The following values are all machine-learning estimates of the named functional's results, rather than calculations or measurements. Some random noise has been added.

When Mo on Si's site next to interstitial Ni in ZrSiO4 (I41/amd) is treated with surrogate hybrid DFT (HSE06), the binding energy (positive if they attract) (between neutral defects) is about 4.54 eV.
The interfacial segregation energy (energy at the preferred interface site, taking the semiconductor interior as zero) that surrogate DFT (r2SCAN) assigns to an extra nickel atom between lattice sites at the interface of YRh (relaxed from COD 2310893) on Si(111) (remark: an idealized interface) is about -1.7 eV.
For HfO2(001) (baddeleyite type) coated with Pt(111), with 4.7e14 atoms/cm² of carbon at the boundary (remark: not checked against measurements), we find the surrogate DFT (r2SCAN) relaxed film-substrate work of separation to be 0.7 J/m².
Note on the (Fe_Ge + Re_Si) complex in zinc-blende Si₀.₅Ge₀.₅ (ordered alloy phase): association energy for neutral defects (positive if bound) with surrogate hybrid DFT (HSE06) is 1.3 eV.
With the surrogate hybrid DFT (HSE06) functional, the interstitial detachment energy (cost of moving the added interstitial far from the cluster, all species neutral) for one copper atom in an interstitial position added to a dopant-vacancy complex of composition SnV in elemental silicon-I works out to about 2.81 eV.
The surrogate DFT (r2SCAN) value of the solute segregation energy (energy with the dopant at its preferred interface site less that with it in the semiconductor) for nitrogen at a site normally held by Si sitting between the Co film and the Si(001) surface (remark: an idealized interface) is -2.5 eV.
